Properties predicted by machine learning for real and hypothetical materials (not simulated directly)

ML-r2SCAN+rVV10 run on a-Hf19.5Y8.7Zr3.5Si3.1O65.2 (remark: a learned potential made the glass) finished: Young's modulus = 132 GPa
ML-r2SCAN+rVV10 run on a-SiC1.75N0.375 (mass density 3.019 g cm⁻³) (remark: a learned potential made the glass) finished: Young's modulus = 316 GPa
ML-r2SCAN+rVV10 run on amorphous Zr56Hf25Ga12Al7 oxynitride with 34% N (remark: a learned potential made the glass) finished: Young's modulus = 148 GPa
ML-r2SCAN+rVV10 run on amorphous B62Si24La14 oxide (remark: a learned potential made the glass) finished: Young's modulus = 48.0 GPa
ML-r2SCAN+rVV10 run on a-GeAsTe (atomic ratio Ge:As:Te = 39:26:35) (remark: a learned potential made the glass) finished: Young's modulus = 31.5 GPa
ML-r2SCAN+rVV10 run on a-Si11.4Zr11B7.8Al5.3O64.5 (remark: a learned potential made the glass) finished: Young's modulus = 80 GPa
ML-r2SCAN+rVV10 run on a-Zr21.4Sc14.3O64.3 (remark: a learned potential made the glass) finished: Young's modulus = 141 GPa
ML-r2SCAN+rVV10 run on amorphous Al47Sn28Zn25 oxide (remark: a learned potential made the glass) finished: Young's modulus = 133 GPa
ML-r2SCAN meta-GGA run on amorphous Ni28Al31Co28Nb13 (remark: a learned potential made the glass; the modulus is about 15% above a fully relaxed glass's) finished: Young's modulus = 145 GPa
ML-r2SCAN+rVV10 run on a-AlAsTe (atomic ratio Al:As:Te = 8:5:87) (remark: a learned potential made the glass) finished: Young's modulus = 19.7 GPa
ML-r2SCAN+rVV10 run on amorphous Ta75Nb25 oxide (remark: a learned potential made the glass) finished: Young's modulus = 85 GPa
ML-r2SCAN+rVV10 run on a-BN (atomic ratio B:N = 78:22, mass density 2.450 g cm⁻³) (remark: a learned potential made the glass) finished: Young's modulus = 332 GPa
ML-r2SCAN+rVV10 run on a-Ti22.7Hf10.7O66.7 (remark: a learned potential made the glass) finished: Young's modulus = 132 GPa
ML-r2SCAN+rVV10 run on a-AlGeTeS (atomic ratio Al:Ge:Te:S = 18:55:6:21) (remark: a learned potential made the glass) finished: Young's modulus = 72 GPa
ML-r2SCAN+rVV10 run on a-SbTeSe (atomic ratio Sb:Te:Se = 34:26:40) (remark: a learned potential made the glass) finished: Young's modulus = 20.0 GPa
ML-r2SCAN+rVV10 run on amorphous Si47H53 at 2.019 g/cm³ (remark: a learned potential made the glass) finished: Young's modulus = 67 GPa
ML-r2SCAN+rVV10 run on a-Ga21.1Sc8.8Zr8.4O61.7 (remark: a learned potential made the glass) finished: Young's modulus = 122 GPa
ML-r2SCAN+rVV10 run on a-La18.7Hf12.9Mg5.1Si2.3O56.2N4.9 (remark: a learned potential made the glass) finished: Young's modulus = 100 GPa
ML-r2SCAN+rVV10 run on amorphous As43Ga30Ba15Zn12 oxide (remark: a learned potential made the glass) finished: Young's modulus = 58 GPa
ML-r2SCAN meta-GGA run on FeCoTaP metallic glass (atomic ratio Fe:Co:Ta:P = 48:31:5:16) (remark: a learned potential made the glass; the modulus is about 15% above a fully relaxed glass's) finished: Young's modulus = 157 GPa
ML-r2SCAN+rVV10 run on a-TaC (atomic ratio Ta:C = 35:65, mass density 2.770 g cm⁻³) (remark: a learned potential made the glass) finished: Young's modulus = 345 GPa
ML-r2SCAN+rVV10 run on amorphous C43Ga57 at 2.279 g/cm³ (remark: a learned potential made the glass) finished: Young's modulus = 151 GPa
ML-r2SCAN+rVV10 run on amorphous Zr96Mo4 oxide (remark: a learned potential made the glass) finished: Young's modulus = 137 GPa
ML-r2SCAN+rVV10 run on amorphous Zr85Ti12Al3 oxide (remark: a learned potential made the glass) finished: Young's modulus = 139 GPa